Estimated by a model fitted to DFT

## 2H-WSe2 (P63/mmc), complex of substitutional Re on the W sublattice and Sn in place of one W atom
estimated HSE06 results
energy released by the reaction Re_W(+1) + Sn_W(-1) → Re_W–Sn_W(0): 0.4 eV